Throughout this document, values are a machine-learned model's estimates of what the named functional would produce, not calculations or measurements. Some random noise has been added.

In ML-hybrid DFT (HSE06), the E_bind (neutral pair from neutral constituents, energy cost of separating the pair) associated with substitutional hydrogen paired with substitutional oxygen in α-Ge is about 1.64 eV.
When the TiAl(101)/TiSi-terminated Ti5Si3(0001) interface after the addition of 3.1 atoms/nm² of fluorine (remark: this method has passed no lab check, and failed one on pairs that react) is treated with ML-r2SCAN+rVV10, the relaxed work of separation is 2.10 J/m².
Method: ML-DFT (r2SCAN); property: film-substrate work of separation (including relaxation, with the impurity remaining on the surface where it is more stable); structure: a film of Pd(001) on corundum-type Al2O3(11-20) with fluorine at 9.8 atoms per nm² at the interface (remark: not checked against measurements); value: 2.2 J/m².
Property: relaxed separation work (lower of the values for leaving the impurity on the film or on the substrate); system: the interface between Pb(111) and CaMoO4(112) containing 4.0 boron atoms per square nanometre (remark: not checked against measurements); ML-DFT (r2SCAN) value: 0.24 J/m².
Our ML-hybrid DFT (HSE06) estimate of the complex binding energy (neutral defects, isolated defects minus complex) for a B–Ti defect pair (B$_\text{i}$–Ti$_\text{i}$) in elemental silicon is 2.2 eV.
With ML-DFT (r2SCAN), the segregation energy (negative when the best interface site is more stable than a site inside the semiconductor) for a single selenium atom replacing Si at the buried interface of IrGa-covered SiGe(110) (remark: an idealized interface) is -2.06 eV.
ML-DFT (r2SCAN) work of separation for TiN(001) deposited over 6.0e14 manganese atoms per square centimetre on CaF2(110) (remark: not checked against measurements): 0.90 J/m².
This section concerns titanium at an interstitial site at the interface of Rh2Ge on SiGe(100) (remark: an idealized interface), whose segregation energy (energy change on moving the dopant from inside the semiconductor to its most stable interface site) in ML-DFT (r2SCAN) is -2.0 eV.
At the ML-DFT (r2SCAN) level, the relaxed separation work for an interface holding 0.44 ML of sulfur between Rh(001) and Sc2O3(110) (remark: not checked against measurements) is about 0.3 J/m².
The entry for the W_Hf–Hf_i pair in m-HfO2 records the ML-hybrid DFT (HSE06) binding energy (positive if they attract) (between neutral defects) as 3.6 eV.
